Formula  Space group  System  Theory  Energy to exchange two nearby atoms [eV]
PdPtCl6  R-3  Pd and Pt on each other's sites, charge: 0  ML-r2SCAN+U  0.94
D019 trinickel aluminide  -  Al–Ni antisite pair, charge: 0  ML-r²SCAN  0.83
orthorhombic Be₂GeN₂  No. 36  Ge–Be antisite pair, charge: 0  ML-r²SCAN  2.77
In4C2SeS  I-4  C and S on each other's sites, charge: 0  ML-r²SCAN  3.05
orthorhombic Fe₁₂SiB₅  No. 71  Fe–B antisite pair, charge: 0  ML-r²SCAN  1.66
orthorhombic GeTe (germanium telluride)  No. 62  Ge–Te antisite pair, charge: 0  ML-r2SCAN+rVV10  1.64
Sr3Ti2O7  C2/m  Ti and Sr on each other's sites, charge: 0  ML-r²SCAN  4.34
orthorhombic Cu₃W₂O₉  No. 62  Cu–W antisite pair, charge: 0  ML-r²SCAN  4.08